Surrogate-model predictions for materials that may not exist (not first-principles results).

| formula | space group | case | method | remark | result |
|---|---|---|---|---|---|
| orthorhombic Gd2CrTeO8 | Cmmm | - | ML-r²SCAN | without LO-TO splitting | highest-frequency Γ mode without LO–TO splitting 763 cm^-1 |
| CeCuNTe | P4/nmm | (001) surface | ML-r²SCAN | - | ionization potential (IP) 5.07 eV |
| HfO2-Y2O3-BaO-TiO2 glass (20.5 mol% Y2O3, 8.4 mol% BaO and 6 mol% TiO2, balance HfO2) | - | - | ML-r2SCAN with HSE06's shift | a learned potential made the glass; this method failed a lab check | estimated Tauc gap 4.76 eV |
| orthorhombic K4Si2B4Mo9 | Immm | - | ML-r²SCAN | - | estimated VBM–CBM gap 0.00 eV |